Bi₂FeAcO₆ (space group Pc) by ML-r²SCAN+U, with HSE06's ε∞ → static dielectric constant 44.4
Mg3Zn3Ag8Te2O16 (space group R-3m) by ML-DFT (r2SCAN) → electron effective mass 0.44 m_0
ZrMg (210) surface (space group Pm3̄m) by ML-DFT (r2SCAN) → work function φ 3.64 eV
CsPrCdS₃ (space group P2₁) by ML-DFT (r2SCAN) (remark: without LO-TO splitting) → highest-frequency Γ mode without LO–TO splitting 306 cm^-1
BaCu2GeS4 (space group P3121) by ML-DFT (r2SCAN) → electron effective mass 0.31 m_0
NaBaNiH₃ (space group P6₃/mmc), vacancy on the H sublattice by ML-r²SCAN with HSE06 band edges (remark: further charges may be stable) → transition level ε(+1/0) measured from the VBM 0.79 eV
K2Pd2O3 (space group I213) by ML-GW (G0W0@r²SCAN) → predicted E_gap 2.68 eV
Li₂CaO₂ (space group P6₃/mmc) by ML-DFT (r2SCAN) → electron effective mass 0.69 m_0
Sr7Co2Pt2 (space group P6/mmm) by ML-DFT (r2SCAN) → bulk elastic modulus 28.6 GPa
In₀.₀₆₂₅Al₀.₉₃₇₅As₀.₆₈₇₅P₀.₃₁₂₅/In₀.₂₅Ga₀.₇₅As₀.₇₅Sb₀.₂₅ interface, (001) orientation, at the in-plane lattice constant of InAs₀.₂₅P₀.₇₅ by ML-HSE06 + spin-orbit coupling (remark: this method failed a lab check) → valence band offset ΔEv (positive if lower in In₀.₂₅Ga₀.₇₅As₀.₇₅Sb₀.₂₅) -0.66 eV
Hf₄PdCu (110) surface (space group Cmmm) by ML-DFT (r2SCAN) → surface energy γ 2.08 J/m²
crystalline Sc on amorphous Al2O3 by ML-DFT (r2SCAN) (remark: a learned potential made the glass) → unrelaxed W_sep 4.69 J/m²
UV₃O₁₀ (space group P1̄) by ML-r²SCAN+U → formation energy -2.61 eV/atom
Y–GaSb(001) interface by ML-DFT (r2SCAN) → γ_int -2.85 J/m²
amorphous Si55Al36Fe9 oxynitride with 40% N by ML-DFT (r2SCAN) (remark: a learned potential made the glass) → static relative permittivity 8.0
TbSbTe3 (space group Cm), (010) surface, from the bulk band edges by ML-hybrid DFT (HSE06) (remark: 4f levels left out) → ionization potential 5.10 eV
amorphous 37.2In₂O₃-54SnO₂-8.8Ga₂O₃ (mol%) by ML-DFT (r2SCAN) (remark: a learned potential made the glass) → static relative permittivity 15.2
TiO2 (space group P21/c), Sc on Ti's site by ML-r²SCAN with HSE06 band edges (remark: further charges may be stable) → transition level ε(0/-1) measured from the VBM 0.48 eV
CrCo₂HSi₂ (010) surface (space group Cmmm) by ML-DFT (r2SCAN) → work function φ 4.61 eV
MgPd₃ (114) surface (space group I4/mmm) by ML-DFT (r2SCAN) → work function φ 4.61 eV
Y₂Nb₃Ge₄ (011) surface (space group Pnma) by ML-RPBE → DFT-RPBE adsorption energy E_ads of O -2.25 eV
Nb₂CS₂/monolayer WSSe (Se side down) junction by ML-r²SCAN+rVV10 with HSE06 band edges (remark: this method failed a lab check) → Schottky barrier Φn 1.97 eV
film of triclinic Bi₄O₇(010) on orthorhombic MgSiN₂(010) by ML-r²SCAN+rVV10 with HSE06 band edges → valence band offset ΔEv (positive if lower in MgSiN₂) -0.04 eV
Tb2Rh3Ge (space group R-3m) by ML-DFT (r2SCAN) (remark: 4f levels left out) → predicted E_gap 0.00 eV